Properties predicted by machine learning for materials that may not exist

ML-r2SCAN+U+rVV10 and HSE06 gives F$_2$O$_7$Te$_2$V$_2$ (space group #2) a static relative permittivity of 14.9.
ML-HSE06 predicts that the (10-10) surface of Sr3Bi3SbHf2O14 (space group P321) (from the bulk band edges) has an ionization energy of 6.35 eV.
ML-HSE06 gives amorphous As47Al35Sr18 oxynitride with 37% N (remark: a learned potential made the glass) a predicted E$_{gap}$ (incl. tail states) of 3.63 eV.
ML-r2SCAN+rVV10 predicts that the (101) face of GaPt$_2$Ta (space group #4) has a surface energy per unit area of 2.09 J m⁻².